Predictions of a model fitted to DFT for materials that may not exist

ML-r2SCAN with hybrid band edges predicts that a 4H-SiC channel with an amorphous Ga₀.₉Be₀.₁O₁.₄₅ dielectric (remark: a learned potential made the glass; this method failed a lab check) has an electron barrier height of -0.88 eV.
ML-r2SCAN with hybrid band edges predicts that a GaSb channel with an amorphous Sc₀.₇La₀.₃O₁.₅ dielectric (remark: a learned potential made the glass; this method failed a lab check) has an electron barrier height of 2.31 eV.
ML-r2SCAN with hybrid band edges gives a 4H-SiC channel with an amorphous Ta₀.₈Si₀.₂O₂.₀₆Zr₀.₂₃ dielectric (remark: a learned potential made the glass; this method failed a lab check) an electron barrier height of 0.38 eV.
ML-r2SCAN with hybrid band edges predicts that a Si channel with an amorphous Ge₀.₉In₀.₁O₁.₉₅ dielectric (remark: a learned potential made the glass; this method failed a lab check) has an electron barrier height of 0.25 eV.
ML-r2SCAN with hybrid band edges gives a 4H-SiC channel with an amorphous Al₀.₇B₀.₃N dielectric (remark: a learned potential made the glass; this method failed a lab check) an electron barrier height of 0.75 eV.
ML-r2SCAN with hybrid band edges predicts that a 4H-SiC channel with an amorphous Ho₀.₈Ta₀.₂O₁.₇ dielectric (remark: a learned potential made the glass; this method failed a lab check; 4f levels left out) has an electron barrier height of 0.20 eV.
ML-r2SCAN with hybrid band edges gives a GaN channel with an amorphous Tm₀.₅Ta₀.₅O₁.₄₅N₀.₃₆ dielectric (remark: a learned potential made the glass; this method failed a lab check; 4f levels left out) an electron barrier height of 1.09 eV.
ML-r2SCAN with hybrid band edges predicts that a GaN channel with an amorphous Ca₀.₆Ta₀.₄O₁.₆ dielectric (remark: a learned potential made the glass; this method failed a lab check) has an electron barrier height of 1.80 eV.
ML-r2SCAN with hybrid band edges predicts that amorphous Ga0.8Ta0.2O1.7 on GaN (remark: a learned potential made the glass; this method failed a lab check) has an electron barrier height of 0.98 eV.
ML-r2SCAN with hybrid band edges gives amorphous Hf0.6Zn0.4O0.97N0.42 on GaN (remark: a learned potential made the glass; this method failed a lab check) an electron barrier height of 0.83 eV.
ML-r2SCAN with hybrid band edges gives a 4H-SiC channel with an amorphous Hf₀.₅Nb₀.₅O₁.₃₇N₀.₅₉ dielectric (remark: a learned potential made the glass; this method failed a lab check) an electron barrier height of -0.66 eV.
ML-r2SCAN with hybrid band edges gives amorphous P0.6Al0.4O2.1 on 4H-SiC (remark: a learned potential made the glass; this method failed a lab check) an electron barrier height of 3.37 eV.
ML-r2SCAN with hybrid band edges gives a SiGe channel with an amorphous Si₀.₈Y₀.₂O₁.₉ dielectric (remark: a learned potential made the glass; this method failed a lab check) an electron barrier height of 3.17 eV.
ML-r2SCAN with hybrid band edges gives a GaN channel with an amorphous TiSnO₄ dielectric (remark: a learned potential made the glass; this method failed a lab check) an electron barrier height of 0.20 eV.
ML-r2SCAN with hybrid band edges predicts that a GaSb channel with an amorphous In₀.₆Si₀.₄O₁.₇ dielectric (remark: a learned potential made the glass; this method failed a lab check) has an electron barrier height of 0.24 eV.
ML-r2SCAN with hybrid band edges predicts that a GaN channel with an amorphous Y₀.₇Hf₀.₃O₁.₆₅ dielectric (remark: a learned potential made the glass; this method failed a lab check) has an electron barrier height of 1.56 eV.
ML-r2SCAN with hybrid band edges predicts that a GaN channel with an amorphous Be₀.₈Y₀.₂O₁.₁ dielectric (remark: a learned potential made the glass; this method failed a lab check) has an electron barrier height of 2.40 eV.
ML-r2SCAN with hybrid band edges predicts that a 4H-SiC channel with an amorphous In₂Be₂O₅ dielectric (remark: a learned potential made the glass; this method failed a lab check) has an electron barrier height of -1.46 eV.
ML-r2SCAN with hybrid band edges predicts that a GaN channel with an amorphous Hf₀.₉Ti₀.₁O₂ dielectric (remark: a learned potential made the glass; this method failed a lab check) has an electron barrier height of 1.55 eV.
ML-r2SCAN with hybrid band edges predicts that a SiGe channel with an amorphous In₀.₆Ta₀.₄O₁.₉ dielectric (remark: a learned potential made the glass; this method failed a lab check) has an electron barrier height of 0.04 eV.
ML-r2SCAN with hybrid band edges gives a 4H-SiC channel with an amorphous GaO₁.₀₉N₀.₂₇ dielectric (remark: a learned potential made the glass; this method failed a lab check) an electron barrier height of -1.21 eV.
ML-r2SCAN with hybrid band edges gives a GaN channel with an amorphous Zr₀.₉La₀.₁O₁.₁₉P₀.₅₁ dielectric (remark: a learned potential made the glass; this method failed a lab check) an electron barrier height of 0.75 eV.
ML-r2SCAN with hybrid band edges predicts that amorphous Al1O1.09N0.27 on Ge (remark: a learned potential made the glass; this method failed a lab check) has an electron barrier height of 2.39 eV.
ML-r2SCAN with hybrid band edges gives a GaN channel with an amorphous Nd₀.₈La₀.₂O₁.₉ dielectric (remark: a learned potential made the glass; this method failed a lab check; 4f levels left out) an electron barrier height of 1.61 eV.
ML-r2SCAN with hybrid band edges gives a 4H-SiC channel with an amorphous Be₀.₉Lu₀.₁O₀.₆₄N₀.₂₇ dielectric (remark: a learned potential made the glass; this method failed a lab check) an electron barrier height of 1.29 eV.
ML-r2SCAN with hybrid band edges gives a GaN channel with an amorphous Si₀.₇Al₀.₃O₀.₇₄N₀.₇₄ dielectric (remark: a learned potential made the glass; this method failed a lab check) an electron barrier height of 2.81 eV.
ML-r2SCAN with hybrid band edges gives a 1L-MoSe₂ channel with an amorphous P₀.₈Al₀.₂O₂.₃ dielectric (remark: a learned potential made the glass; this method failed a lab check) an electron barrier height of 2.32 eV.
ML-r2SCAN with hybrid band edges gives a Ge channel with an amorphous B₀.₉Ta₀.₁O₁.₆ dielectric (remark: a learned potential made the glass; this method failed a lab check) an electron barrier height of 3.59 eV.
ML-r2SCAN with hybrid band edges predicts that a 4H-SiC channel with an amorphous Sc₀.₇Mg₀.₃O₁.₃₅ dielectric (remark: a learned potential made the glass; this method failed a lab check) has an electron barrier height of 0.60 eV.
ML-r2SCAN with hybrid band edges, after melting in r2SCAN gives an InAlAs₂ channel with an amorphous Zr₀.₇Si₀.₃O₂ dielectric (remark: this method failed a lab check) an electron barrier height of 1.71 eV.
ML-r2SCAN with hybrid band edges predicts that amorphous P0.8Er0.2O2.3 on GaN (remark: a learned potential made the glass; this method failed a lab check; 4f levels left out) has an electron barrier height of 4.59 eV.
ML-r2SCAN with hybrid band edges predicts that a 4H-SiC channel with an amorphous La₀.₇Nb₀.₃O₁.₈ dielectric (remark: a learned potential made the glass; this method failed a lab check) has an electron barrier height of 0.07 eV.